Crystal, Symmetry, System, Theory, Remark, Transition level above valence band (0/-1) [eV]
Mn2B7CN7O4, #2, antisite Mn on the N sublattice (MnN), ML-r2SCAN with HSE06 band edges, further charges may be stable, 2.5